compound; symmetry; case; method; formation energy [eV]
Ta2VSe4 (tantalum vanadium selenide); #12; neutral Va_Se defect, selenium chemical potential at its upper limit; ML-r2SCAN+rVV10; 3.86
AgGe3O4; Pm-3m; neutral Ge vacancy, Ge-rich; ML-r2SCAN+rVV10; -0.47
LaAcSb (lanthanum actinium antimonide); #194; neutral Va_Ac defect, actinium chemical potential at its upper limit; ML-DFT (r2SCAN); 1.24
Mo-Ru-W compound Mo6RuW3; #164; neutral Va_Mo defect, molybdenum chemical potential at its upper limit; ML-DFT (r2SCAN); 2.61